GeSi2Se6 (#72) by ML-r2SCAN+rVV10 => electron band mass 0.67 mₑ